ZrBi2SrO6 in R3, no. 146; ML-DFT (r2SCAN) (remark: without LO-TO splitting); highest zone-center phonon 641 cm⁻¹